# Values estimated by a neural network for possibly hypothetical materials

We ran ML-DFT-r2SCAN on Hf3Ta4B18Mo2 (Cmcm) and found that its G-modulus is 226 GPa.
We ran ML-r2SCAN+rVV10 on Ni2CoHf2Te11 (P-42m, no. 111) and found that its predicted bandgap energy is 0.00 eV.